Estimates, from a fitted model

ML-estimated minimum direct gap [electron volts]:
SrDyNiSe3, 1.67
SmZnO3, 4.68
Tl2S3, 1.80
Sr3Ag2Sn2Se8, 1.81
Ba0.13Sr0.87TiO3, 3.71
Sr0.2Ca0.8F2, 11.78
BaCONCl, 5.87
Lu2ZnS4, 2.56
BaTiN2 (P4/nmm), 1.80
Ge0.76Ba0.24S, 2.16
Ga1.59Bi0.41O3 (C2/m), 4.44
AgIn2I7, 2.41
Ca3N8P3Pr, 4.34
Bi2H18N3Cl9F3, 4.64
HfIrSb, 1.90
Ta0.5Hf0.5N1.04O0.96, 2.43
CoGe3P3, 1.04
S0.18Se1.82Zr1.03, 1.35
Rb2TiO3, 4.98
K3DyCl6, 6.92
NbAg3O4, 2.34
SrLiFeO3, 2.72
SiC4H12S3, 5.44
BiSeCl, 1.74